crystal & space group & functional & remark & result \\
\hline
MnP-structured IrSi(010) covered by Na(110) & - & ML-r2SCAN+rVV10 & this method failed a lab check & work of separation 1.81 J/m² \\
TbTaB$_4$Ru$_2$ & #166 & ML-PBEsol & 4f levels left out & estimated band gap 0.00 eV \\